# Machine-learning estimates for materials that may not exist

Formula; Symmetry; Theory; Mean interband ε2 from 800 to 2500 nm
tetragonal ThNi2Si2S; I4/mmm; ML-r2SCAN; 21.9